Estimates, from a fitted model

Table. ML-estimated optical refractive index.
SnH4Mo2O10: 1.84
MoN2 (molybdenum dinitride): 4.05
Ca6FeC2N7: 2.27
Na3SrPSO7 (P21): 1.55
EuSO4 (europous sulfate): 1.72
NaCr(GeTe3)2: 3.50
Na2GeS3: 2.00
MnS1.5O0.5: 2.77